Approximate values from a learned model for materials that may not exist (not first-principles results)

Formula	Symmetry	Case	Functional	Remark	Result
amorphous Si$_{0.45}$Bi$_{0.35}$Pb$_{0.2}$O$_{1.625}$	-	-	ML-r²SCAN+rVV10	a learned potential made the glass	energy of formation -2.17 eV/atom
Ac$_{2}$SiO$_{4}$(CN$_{2}$)	P-1	at 300 K	ML-r2SCAN meta-GGA	-	isotopically pure lattice thermal conductivity 1.89 W/m·K
monolayer MoS2 on Ti2CCl2	-	-	ML-r²SCAN+rVV10 with HSE06 band edges	this method failed a lab check	electron barrier height 0.56 eV
InAs/Cd$_{0.5625}$Mg$_{0.4375}$S$_{0.6875}$Te$_{0.3125}$ heterojunction, (001) orientation, at the in-plane lattice constant of GaAs	-	-	ML-HSE06 + SOC	this method failed a lab check	conduction band offset E$_{c}$(Cd$_{0.5625}$Mg$_{0.4375}$S$_{0.6875}$Te$_{0.3125}$) − E$_{c}$(InAs) 0.65 eV
amorphous Zn$_{0.73}$Ga$_{0.18}$In$_{0.09}$O$_{1.135}$	-	-	ML-r²SCAN+rVV10	a learned potential made the glass	ρ 5.61 g/cm^3
SmLuO$_{2}$(O$_{2}$)	Cm	Fe at an interstitial site (Fe$_{i}$), in the growth that favours it most	ML-r²SCAN with HSE06 band edges	further charges may be stable	midgap formation energy 3.26 eV
Sn6Se5O	C2/m	-	ML-r²SCAN+rVV10	-	rigidity modulus 27.6 GPa
Ba$_{7}$PbMn$_{6}$O$_{20}$	Cm	-	ML-r2SCAN meta-GGA	-	rigidity modulus 48.2 GPa
cubic AlAs(110) grown on rhombohedral Sr$_{2}$NI(0001)	-	-	ML-r²SCAN+rVV10 with HSE06 band edges	-	valence band offset E$_{v}$(AlAs) − E$_{v}$(Sr$_{2}$NI) 0.47 eV
Pd(001)/ZnF$_{2}$(110) (rutile structure)	-	-	ML-r²SCAN+rVV10	this method failed a lab check	work of interfacial separation per unit area 0.78 J m-2
Gd$_{2}$Cr$_{3}$S$_{12}$	P-1	-	ML-r2SCAN meta-GGA	-	ΔH$_{f}$ -1.05 eV/atom
Pt3Si2	P21/m	-	ML-r2SCAN meta-GGA	-	ΔH$_{f}$ -0.66 eV/atom
Ga$_{0.6875}$In$_{0.3125}$As/ZnS$_{0.5}$Se$_{0.3125}$Te$_{0.1875}$ heterojunction, (110) orientation, at the in-plane lattice constant of InP	-	-	ML-HSE06 + SOC	this method failed a lab check	valence band offset E$_{v}$(In$_{0.3125}$Ga$_{0.6875}$As) − E$_{v}$(ZnS$_{0.5}$Se$_{0.3125}$Te$_{0.1875}$) 0.65 eV
β-Ga$_{1.5}$Al$_{0.5}$O$_{3}$/β-Al$_{0.5}$In$_{0.25}$Ga$_{1.25}$O$_{3}$ heterojunction, (010) orientation, at the in-plane lattice constant of β-AlIn$_{0.25}$Ga$_{0.75}$O$_{3}$	-	-	an ML model of a dielectric-dependent hybrid + SOC	this method failed a lab check	valence band offset E$_{v}$(β-Al$_{0.5}$Ga$_{1.5}$O$_{3}$) − E$_{v}$(β-Al$_{0.5}$In$_{0.25}$Ga$_{1.25}$O$_{3}$) -0.04 eV
MgTe$_{0.25}$Se$_{0.75}$/In$_{0.25}$Al$_{0.75}$As$_{0.25}$Sb$_{0.75}$ heterojunction, (001) orientation, at the in-plane lattice constant of ZnTe	-	-	ML-HSE06 + SOC	this method failed a lab check	valence band offset E$_{v}$(MgSe$_{0.75}$Te$_{0.25}$) − E$_{v}$(In$_{0.25}$Al$_{0.75}$As$_{0.25}$Sb$_{0.75}$) -1.66 eV
La$_{5}$Ta$_{2}$Ir$_{4}$O$_{20}$	P-1	(0 0 1) face	ML-r2SCAN meta-GGA	-	E$_{vac}$ − E$_{F}$ 4.33 eV
Zn$_{20}$SnAs$_{12}$	Im-3	-	ML-HSE06 hybrid DFT	-	estimated energy gap 0.40 eV
Ba0.5Sr0.5Hf0.25Ti0.75O3/AgNbO3 on KNbO3(001)	-	-	an ML model of a dielectric-dependent hybrid + SOC	this method failed a lab check	valence band offset E$_{v}$(Ba$_{0.5}$Sr$_{0.5}$Hf$_{0.25}$Ti$_{0.75}$O$_{3}$) − E$_{v}$(AgNbO$_{3}$) -0.70 eV
orthorhombic MgTe$_{2}$O$_{5}$(110) grown on monoclinic Ba$_{2}$TiO$_{4}$(10-1)	-	-	ML-r²SCAN+rVV10 with HSE06 band edges	-	valence band offset E$_{v}$(MgTe$_{2}$O$_{5}$) − E$_{v}$(Ba$_{2}$TiO$_{4}$) 1.36 eV
As$_{3}$Rh$_{2}$Ga$_{2}$	Pbcm	(1 0 1) face	ML-DFT (PBEsol)	-	E$_{vac}$ − E$_{F}$ 4.73 eV
PbSO$_{4}$	C2/c	-	an ML model of an optimally tuned hybrid with spin-orbit coupling	-	estimated energy gap 5.88 eV
YTi$_{2}$N	Cmmm	(1 0 0) face	ML-RPBE	-	RPBE ΔE$_{ads}$(*H) -1.04 eV
CuSrGeO4	Pnma	-	ML-HSE06 hybrid DFT	-	estimated energy gap 3.84 eV
Ni(001) on Nb2C(0001) (anti-CdI2 structure)	-	-	ML-r²SCAN+rVV10	this method failed a lab check	work of interfacial separation per unit area 5.46 J m-2
V$_{6}$PdAs	Pm-3	-	ML-r2SCAN meta-GGA	-	estimated energy gap 0.00 eV
Na$_{4}$Cr$_{2}$P$_{4}$S$_{13}$	P4$_{2}$/m	-	ML-HSE06 hybrid DFT	-	ε$_{inf}$ 4.33
tetragonal YSi$_{2}$(101)/tetragonal InGaP$_{2}$(100) [zincblende (110)] stack	-	-	ML-r²SCAN+rVV10 with HSE06 band edges	this method failed a lab check	electron barrier height 0.93 eV
Th$_{4}$Ni$_{3}$Te$_{12}$As$_{3}$Au$_{4}$	I-4m2	(1 1 2) face	ML-r2SCAN meta-GGA	-	E$_{vac}$ − E$_{F}$ 4.59 eV
Ca15Al16Sn5	R-3	-	ML-r²SCAN, quasi-harmonic to first order	-	r²SCAN orientation-averaged coefficient of linear thermal expansion at 300 K 15.6 ppm/K
β-AlGa$_{0.5}$In$_{0.5}$O$_{3}$/β-AlGaO$_{3}$ heterojunction, (010) orientation, at the in-plane lattice constant of β-Al$_{0.25}$In$_{0.25}$Ga$_{1.5}$O$_{3}$	-	-	an ML model of a dielectric-dependent hybrid + SOC	this method failed a lab check	valence band offset E$_{v}$(β-AlIn$_{0.5}$Ga$_{0.5}$O$_{3}$) − E$_{v}$(β-AlGaO$_{3}$) -0.06 eV
BaSrMg10	Pmmm	-	ML-r2SCAN meta-GGA	-	compression modulus 30.2 GPa
P-6m2 MoC(10-10) on F-43m LiAlSi(110)	-	-	ML-r²SCAN+rVV10	this method failed a lab check	interface separation energy 2.81 J m-2